Estimated by a model fitted to DFT

Formula  Symmetry  Case  Theory  Remark  Transition level below conduction band (-1/-4) [eV]
ZrSiO4  I41/amd  vacancy on the Si sublattice and Zr substituting for Si side by side  ML-predicted HSE06  shallow levels aren't counted  3.43